# Output of a DFT surrogate for known or invented materials

When ScPd6Se (P4/mmm, #123) is calculated with ML-r2SCAN, the Fermi-level density of states g(E_F) in the presence of SOC is 0.59 per eV per atom.

When Nd3P2SBr (Pnma) is calculated with ML-r2SCAN+rVV10, the VB1–VB2 splitting is 0.00 eV.

We ran ML-r2SCAN on Y7In (Fm-3m, #225) and found that its λ × ρ_0 is 31 ×10⁻¹⁶ Ω m².

When InRh8Pd2 (C2/m, #12) is calculated with ML-r2SCAN, the crystallographic density D_x is 12 g/cc.

When Y9Sc3Si4S24 (C2/m, #12) (at 300 kelvin) is calculated with ML-r2SCAN, the median group velocity of heat-carrying phonons is 2.9 km/s.

When Sn(100) on YVO4(100) (zircon structure) is calculated with ML-r2SCAN+rVV10 (remark: this method failed a lab check), the work of adhesion (limited to the metal's work of cohesion) is 0.47 J m-2.

When Sc3GaS6 (Cmc2_1, #36) is calculated with ML-r2SCAN+rVV10, the density of states effective mass of holes is 1.4 m_e.

When La2MgCu6 (P-3m1, #164) is calculated with ML-r2SCAN, the ħω_p,min is 3.5 eV.

When Sn2GeAs2 (R-3m, #166) is calculated with ML-r2SCAN, the crystallographic density D_x is 6.4 g/cc.

When glassy Mo54Co38Ti8 is calculated with ML-r2SCAN (remark: a learned potential made the glass), the bond length averaged over all bonds is 2.74 Å.

We ran ML-r2SCAN+rVV10 and r2SCAN on Dy8Te9As4Se9 (R3m, #160) and found that its stiffness coefficient c44 is 19 GPa.

When CoSI (Pmmn, #59) is calculated with ML-r2SCAN+rVV10, the DOS at the Fermi level is 0.23 per eV per atom.

We ran ML-r2SCAN+U on K7Na7Mn8Cu2O18 (P-1, #2) and found that its stiffness coefficient c12 is 38 GPa.

When Sr2InGa4Ge3 (P-4m2, #115) is calculated with ML-r2SCAN, the reflectivity at 633 nm is 59 %.

When TiMn10Si2 (P2_1, #4) is calculated with ML-r2SCAN, the crystal binding energy relative to isolated atoms is 3.7 eV atom⁻¹.

We ran ML-r2SCAN on PdSi3 (P31m) and found that its lowest bulk plasmon energy is 18 eV.

When Sr3P4 (Fdd2) is calculated with ML-r2SCAN+rVV10 and r2SCAN, the maximum g_33 over all directions is 19 mV m/N.

When Na29Zn2O(CN2)15(NH2) (Cm, #8) is calculated with ML-r2SCAN, the crystal binding energy relative to isolated atoms is 4.4 eV atom⁻¹.

We ran ML-r2SCAN+rVV10 on orthorhombic yttrium fluoride (010) on cubic indium oxide (110) and found that its shortest interfacial contact distance is 2.1 Å.

We ran ML-r2SCAN on Sr2MnPt4As3 (P-4m2, #115) and found that its ΔH_f (incl. SOC) is -0.8 eV atom⁻¹.

When Eu24Mg6Mn5Al5V (Imm2, #44) is calculated with ML-r2SCAN, the reflectivity at 550 nm is 51 %.

When La2ScRhGa3Hg2 (P-42m, #111) is calculated with ML-r2SCAN, the ε″ (interband, 5 eV) is 7.7.

When Y2Zn3Fe14B7 (P-1, #2) is calculated with ML-r2SCAN, the Pugh ratio (K/G) is 1.9.

We ran ML-r2SCAN on LiIn2AgSnTe6 (Cc, #9) (at 300 kelvin) and found that its frequency below which phonons contribute 50% of κ_L is 18 cm^-1.